Estimated by a model fitted to DFT

Fe(110) (Im-3m) on top of ZnSnP2(110) (I-42d) by ML-r2SCAN+rVV10 (remark: this method failed a lab check: work of separation) → W_sep 2.76 J m-2
P63/mcm Ti5Si3(10-11) on Cmcm ScGe(010) by ML-r2SCAN+rVV10 → W_sep 2.7 J m-2